Surrogate-model predictions (not calculations):

a-As$_{21}$S$_{53}$Sb$_{26}$ / ML-r2SCAN+rVV10 (remark: a learned potential made the glass) / E: 18 GPa
amorphous B$_{14}$Co$_{29}$Fe$_{57}$ alloy / ML-r²SCAN (remark: a learned potential made the glass; the modulus is about 15% above a fully relaxed glass's) / E: 165 GPa
amorphous Al$_{63}$B$_7$Co$_{19}$Zr$_{11}$ alloy / ML-r²SCAN (remark: a learned potential made the glass; the modulus is about 15% above a fully relaxed glass's) / E: 132 GPa
a-La$_{0.51}$Si$_{0.49}$O$_{1.745}$ / ML-r2SCAN+rVV10 (remark: a learned potential made the glass) / E: 77 GPa
amorphous Hf44Ta28La28 oxide / ML-r2SCAN+rVV10 (remark: a learned potential made the glass) / E: 109 GPa
a-In$_{18}$Se$_{19}$Te$_{25}$Zr$_{38}$ / ML-r2SCAN+rVV10 (remark: a learned potential made the glass) / E: 51 GPa
a-Ta$_{0.64}$La$_{0.23}$Hf$_{0.13}$O$_{2.205}$ / ML-r2SCAN+rVV10 (remark: a learned potential made the glass) / E: 93 GPa
a-B$_{19}$S$_{23}$Sb$_{52}$Te$_6$ / ML-r2SCAN+rVV10 (remark: a learned potential made the glass) / E: 32 GPa
a-As$_{21}$Ge$_7$Sn$_9$Te$_{63}$ / ML-r2SCAN+rVV10 (remark: a learned potential made the glass) / E: 21 GPa
a-B$_{29}$C$_{60}$Fe$_{11}$ (2.720 g/cm3) / ML-r2SCAN+rVV10 (remark: a learned potential made the glass) / E: 382 GPa
amorphous Al60Sc22Si18 oxynitride with 60% N / ML-r2SCAN+rVV10 (remark: a learned potential made the glass) / E: 183 GPa
a-Ta$_{0.8}$Si$_{0.1}$Ba$_{0.1}$O$_{2.3}$ / ML-r2SCAN+rVV10 (remark: a learned potential made the glass) / E: 81 GPa
a-Ge$_{0.68}$Li$_{0.16}$P$_{0.16}$O$_{1.84}$ / ML-r2SCAN+rVV10 (remark: a learned potential made the glass) / E: 54 GPa
a-Ga$_{0.69}$Si$_{0.31}$O$_{1.655}$ / ML-r2SCAN+rVV10 (remark: a learned potential made the glass) / E: 86 GPa
amorphous B$_9$Fe$_{85}$P$_6$ alloy / ML-r²SCAN (remark: a learned potential made the glass; the modulus is about 15% above a fully relaxed glass's) / E: 152 GPa
a-Sr$_{0.66}$La$_{0.25}$Sc$_{0.09}$O$_{1.17}$ / ML-r2SCAN+rVV10 (remark: a learned potential made the glass) / E: 59 GPa